All values below are estimates from a machine-learned model of what the named method would give, not calculations or measurements. Some random noise has been added.

Density functional theory with ML-estimated r2SCAN+rVV10 puts the relaxed work of separation (impurity left on the energetically preferred surface) for the In(101)/NiSi2(110) boundary decorated with O at 8.8 atoms per nm² (remark: this method has passed no lab check, and failed one on pairs that react) at 0.87 J/m2.
The entry for substitutional Sn on the Si site at the plane of contact between Au (fcc) and SiGe(100) (remark: an idealized interface) records the ML-estimated r2SCAN meta-GGA segregation energy (dopant energy at the best interface site minus that inside the semiconductor) as about -0.3 eV.
With exchange and correlation described by ML-estimated r2SCAN meta-GGA, the segregation energy per atom (most stable interface position minus a position inside the semiconductor) for an extra Fe atom between lattice sites at the junction of Hf5Si3 and Ge(100) (remark: an idealized interface) is -2.54 eV.
For Mn on Zn's site next to W on Zn's site in zinc-blende ZnS (F-43m), we find the ML-estimated HSE06 hybrid DFT Eb for neutral defects (energy released on pairing) to be 1.6 eV.
Q: What is the ML-estimated r2SCAN meta-GGA segregation energy (minimum dopant energy over interface sites minus its energy within the semiconductor) for one Ag atom in an interstitial position at an interface site in the Al2Ti2O7/Si(100) stack (remark: an idealized interface; a learned potential made the glass)? A: about -1.6 eV.
When the (Bi_Sn–Va_O) defect complex in rutile SnO2 (P42/mnm, No. 136) is treated with ML-estimated HSE06 hybrid DFT, the E_b (energy cost of separating the pair) for neutral defects is about 1.38 eV.
The ML-estimated r2SCAN+rVV10 result for the work of separation after relaxation of Ta(110)/AlF3(11-20) with F at 0.89 monolayer coverage between film and substrate (remark: this method failed a lab check: a work of adhesion's change between two substrates) is 0.40 J/m2.
System: a vacancy of Be next to interstitial C in wurtzite BeO (P63mc); functional: ML-estimated HSE06 hybrid DFT; pair binding energy for neutral defects (> 0 is attractive): about 9.26 eV.
For Au(111) in contact with BaO-terminated BaZrO3(001) across an interface containing 5.1 atoms/nm² of Al (remark: not checked against measurements), the ML-estimated r2SCAN meta-GGA work of separation (relaxed separated slabs minus the joined interface, per unit area, with the impurity on its preferred side) is 1.74 J/m2.
